# Estimates from a network trained on simulations

Bi2Al4O9 (010) (Pbam)/WSe2 (0001) (P6_3/mmc) stack / ML-r2SCAN+rVV10 with HSE06 band edges / VBO (Bi2Al4O9 relative to WSe2) -1.43 eV
Ag2BaGeS4 (110) (I-42m)/Cu2ZnGeS4 (110) (I-42m) stack / ML-r2SCAN+rVV10 with HSE06 band edges / VBO (Ag2BaGeS4 relative to Cu2ZnGeS4) 0.51 eV